{"compound": "RbCuHfSe2S", "space_group": "Cmcm", "method": "ML-r²SCAN", "bulk modulus [GPa]": 41.4}
{"compound": "P-62m TaN(10-11) on F-43m CdS(110)", "method": "ML-r²SCAN+rVV10 with HSE06 band edges", "remark": "this method failed a lab check", "electron barrier [eV]": -0.05}
{"compound": "Cu6NiSbSe8", "space_group": "R-3m", "system": "neutral Sb vacancy, Sb-rich", "method": "ML-r²SCAN", "defect formation energy [eV]": 1.77}
{"compound": "CuIr3", "space_group": "P63/mmc, No. 194", "system": "(0001) slab", "method": "ML-BEEF-vdW, on RPBE's structures", "adsorption energy of COOH by BEEF-vdW [eV]": -0.83}
{"compound": "Li5GaSe4", "space_group": "P21/m, No. 11", "method": "ML-HSE", "electronic permittivity": 4.67}
{"compound": "a-HfO2–B2O3–Al2O3 (65.8 mol% HfO2, 23.5 mol% B2O3, 10.7 mol% Al2O3)", "method": "ML-r²SCAN+rVV10", "remark": "a learned potential made the glass", "density [g/cm³]": 6.40}
{"compound": "Mg2NbCr3S8", "space_group": "R-3m", "method": "ML-r²SCAN", "estimated band gap [eV]": 0.09}
{"compound": "Mg5Cu2", "space_group": "R3m, No. 160", "system": "neutral Mg vacancy, in the magnesium-rich limit", "method": "ML-r²SCAN", "defect formation energy [eV]": 0.70}
{"compound": "ScNbPd6", "space_group": "P4/mmm, No. 123", "system": "(221) slab", "method": "ML-r²SCAN", "surface energy [J/m2]": 1.88}
{"compound": "Co2(SO4)F2·H2O", "space_group": "P21/c, No. 14", "method": "ML-r²SCAN+rVV10", "hole mass [m_e]": 16.0}
{"compound": "Ni4BiP", "space_group": "Fm-3m, No. 225", "method": "ML-r²SCAN+rVV10", "remark": "without LO-TO splitting", "top optical phonon [cm-1]": 406}
{"compound": "β-Al0.25In0.25Ga1.5O3/β-AlIn0.25Ga0.75O3 heterojunction grown on β-Al1.5In0.25Ga0.25O3(001)", "method": "an ML model of a dielectric-dependent hybrid+SOC", "remark": "this method failed a lab check", "hole barrier from the first layer into the second [eV]": 0.16}